* Cmcm AgCuS(100) on P63mc ZnO(0001)A: ML-r2SCAN+rVV10 (remark: this method failed a lab check) work of interfacial separation 1.34 J/m2
* P63/mmc CaIn2P2(0001) on Pnma SrCO3(100): ML-r2SCAN+rVV10 (remark: this method failed a lab check) work of interfacial separation 0.69 J/m2
* Fm-3m ZrO2(111) on R-3c InF3(0001): ML-r2SCAN+rVV10 (remark: this method failed a lab check) work of interfacial separation 1.23 J/m2
* I41md NbP(001) on Fm-3m HfC(100): ML-r2SCAN+rVV10 (remark: this method failed a lab check) work of interfacial separation 3.38 J/m2